Predictions of a model fitted to DFT for materials that may not exist (not calculations)

ML-r2SCAN meta-GGA gives NMgC (P3m1, trigonal) a C11 of 162 GPa.